Estimated by a model fitted to DFT

With ML-estimated r2SCAN+rVV10, we obtain for Im-3m Mo(100) on P-3m1 ZrS2(0001) (remark: this method failed a lab check: work of separation) a W_sep of 2.42 J/m².
With ML-estimated r2SCAN+rVV10, we obtain for gold (111) [Fm3̄m]/Zr₂Ni (110) [I4/mcm] a W_sep of 3.76 J/m².
Calculations on copper zinc silicon sulfide (010) [Pmn2₁]/Bi₂Te₂S (0001) [R3̄m] with ML-estimated r2SCAN+rVV10 yield a W_sep of 0.3 J/m².
With ML-estimated r2SCAN+rVV10, we obtain for silver (111) [Fm3̄m]/Li₂PdO₂ (011) [Immm] (remark: this method failed a lab check: work of separation) a W_sep of 0.84 J/m².
Calculations on ruthenium (0001) [P6₃/mmc]/NaErS₂ (0001) [R3̄m] with ML-estimated r2SCAN+rVV10 (remark: this method failed a lab check: work of separation) yield a W_sep of 0.52 J/m².
With ML-estimated r2SCAN+rVV10, we obtain for technetium (0001) [P6₃/mmc]/phosphorus pentoxide (100) [Pnma] (remark: this method failed a lab check: work of separation) a W_sep of 0.45 J/m².
Calculations on ErMg (100) [Pm3̄m]/diplatinum silicide (100) [I4/mmm] with ML-estimated r2SCAN+rVV10 yield a W_sep of 3.8 J/m².
With ML-estimated r2SCAN+rVV10, we obtain for cobalt (111) [Fm3̄m]/ruthenium monosilicide (100) [P2₁3] (remark: this method failed a lab check: work of separation) a W_sep of 3.8 J/m².
Calculations on terbium monotelluride (100) [Fm3̄m]/titanium disulfide (0001) [P3̄m1] with ML-estimated r2SCAN+rVV10 (remark: this method failed a lab check: work of separation) yield a W_sep of 1.18 J/m².
Calculations on palladium monotelluride (101̄0) [P6₃/mmc]/copper aluminum diselenide (101) [I4̄2d] with ML-estimated r2SCAN+rVV10 (remark: this method failed a lab check: work of separation) yield a W_sep of 0.51 J/m².
Calculations on lanthanum bismuthide (100) [Fm3̄m]/tantalum monoboride (111) [Cmcm] with ML-estimated r2SCAN+rVV10 yield a W_sep of 2.03 J/m².
Calculations on cerium (111)/beryllium oxide (101̄0) (wurtzite type) with ML-estimated r2SCAN+rVV10 (remark: this method failed a lab check: a work of adhesion's change between two substrates) yield a W_sep of 1.01 J/m².
Calculations on titanium trialuminide (112) [I4/mmm]/CaAg (010) [Cmcm] with ML-estimated r2SCAN+rVV10 yield a W_sep of 1.55 J/m².
With ML-estimated r2SCAN+rVV10, we obtain for cobalt monogermanide (100) [C2/m]/NbRuSb (110) [F4̄3m] (remark: this method failed a lab check: work of separation) a W_sep of 3 J/m².
Calculations on hafnium diboride (0001) [P6/mmm]/zinc (0001) [P6₃/mmc] with ML-estimated r2SCAN+rVV10 yield a W_sep of 3.42 J/m².
With ML-estimated r2SCAN+rVV10, we obtain for silver (100) [Fm3̄m]/NaErS₂ (101̄4) [R3̄m] (remark: this method failed a lab check: work of separation) a W_sep of 0.86 J/m².
With ML-estimated r2SCAN+rVV10, we obtain for Nb₂B₃ (010) [Cmcm]/sodium iodide (100) [Fm3̄m] (remark: this method failed a lab check: work of separation) a W_sep of 0.69 J/m².
Calculations on K₂PtS₂ (011) [Immm]/silicon diselenide (010) [Ibam] with ML-estimated r2SCAN+rVV10 yield a W_sep of 0.23 J/m².
Calculations on P213 CoSi(100) on Cmcm TaB(111) with ML-estimated r2SCAN+rVV10 yield a W_sep of 4.13 J/m².
With ML-estimated r2SCAN+rVV10, we obtain for yttrium disilicide (112̄0) [P6/mmm]/Ba₂ZnBi₂ (110) [Ibam] (remark: this method failed a lab check: work of separation) a W_sep of 0.69 J/m².
Calculations on strontium nitride bromide (101̄4) [R3̄m]/magnesium silicide (111) [Fm3̄m] with ML-estimated r2SCAN+rVV10 yield a W_sep of 0.94 J/m².
With ML-estimated r2SCAN+rVV10, we obtain for lithium (100) [Im3̄m]/rhodium (110) [Fm3̄m] a W_sep of 3.24 J/m².
With ML-estimated r2SCAN+rVV10, we obtain for ThRh₃ (100) [Pm3̄m]/sodium bifluoride (011̄2) [R3̄m] (remark: this method failed a lab check: work of separation) a W_sep of 0.44 J/m².
Calculations on Ti₈C₅ (0001) [R3̄m]/boron phosphide (111)A [F4̄3m] with ML-estimated r2SCAN+rVV10 (remark: this method failed a lab check: work of separation) yield a W_sep of 4.94 J/m².
Calculations on Co₂MnSi (110) [Fm3̄m]/tungsten (110) [Im3̄m] with ML-estimated r2SCAN+rVV10 yield a W_sep of 5.17 J/m².
With ML-estimated r2SCAN+rVV10, we obtain for tetrairon nitride (100) [Pm3̄m]/lanthanum monoselenide (100) [Fm3̄m] a W_sep of 1.9 J/m².
With ML-estimated r2SCAN+rVV10, we obtain for potassium (110) [Im3̄m]/Ti₂GaC (101̄0) [P6₃/mmc] a W_sep of 0.73 J/m².
With ML-estimated r2SCAN+rVV10, we obtain for PdCoO₂ (0001) [R3̄m]/ZrMo₂ (111) [Fd3̄m] a W_sep of 6.09 J/m².
Calculations on yttrium disilicide (001) [I4₁/amd]/Ti₈C₅ (011̄2) [R3̄m] with ML-estimated r2SCAN+rVV10 yield a W_sep of 2.86 J/m².
Calculations on chrome carbide (100) [Pnma]/cobalt(II,III) oxide (100) [Fd3̄m] with ML-estimated r2SCAN+rVV10 (remark: this method failed a lab check: work of separation) yield a W_sep of 4.21 J/m².
With ML-estimated r2SCAN+rVV10, we obtain for P-6m2 WC(10-10) on Pnma LaYO3(100) (remark: this method failed a lab check: work of separation) a W_sep of 1.71 J/m².
Calculations on R-3m YOF(0001) on Fm-3m Na2O(111) with ML-estimated r2SCAN+rVV10 yield a W_sep of 0.8 J/m².